- non-crystalline Se0.84S0.16: ML-r2SCAN+rVV10 (remark: a learned potential made the glass) energy of formation 0.10 eV per atom
- non-crystalline Bi0.44Se0.34P0.22: ML-r2SCAN+rVV10 (remark: a learned potential made the glass) energy of formation -0.12 eV per atom
- amorphous Zr82Sr18: ML-r²SCAN (remark: a learned potential made the glass) energy of formation 0.23 eV per atom
- non-crystalline B0.52Zr0.2Ti0.16Al0.12O1.68: ML-r2SCAN+rVV10 (remark: a learned potential made the glass) energy of formation -2.97 eV per atom
- non-crystalline La0.88Ba0.12Ox: ML-r2SCAN+rVV10 (remark: a learned potential made the glass) energy of formation -3.55 eV per atom
- amorphous La60Al23Zr17 oxide: ML-r2SCAN+rVV10 (remark: a learned potential made the glass) energy of formation -3.62 eV per atom
- non-crystalline Ti0.49Ge0.33In0.18O1.91: ML-r2SCAN+rVV10 (remark: a learned potential made the glass) energy of formation -2.53 eV per atom
- non-crystalline SiH (atomic ratio Si:H = 27:73, density 1.691 g/cm³): ML-r2SCAN+rVV10 (remark: a learned potential made the glass) energy of formation -0.02 eV per atom
- non-crystalline silicon strontium oxynitride (Si0.91Sr0.09O0.955N0.637): ML-r2SCAN+rVV10 (remark: a learned potential made the glass) energy of formation -2.16 eV per atom
- non-crystalline Ge0.36Si0.34Se0.3: ML-r2SCAN+rVV10 (remark: a learned potential made the glass) energy of formation -0.03 eV per atom
- amorphous Co49B39Zr12: ML-r²SCAN (remark: a learned potential made the glass) energy of formation -0.20 eV per atom
- amorphous Sn71In19Si10 oxide: ML-r2SCAN+rVV10 (remark: a learned potential made the glass) energy of formation -1.86 eV per atom